These calculated values have been blurred a little, so none is exact

Boron at a carbon site beside arsenic at a silicon site in 4H-SiC was studied in approximate HSE06, where its binding energy (Fermi level at the conduction band's bottom) equals 1.58 eV.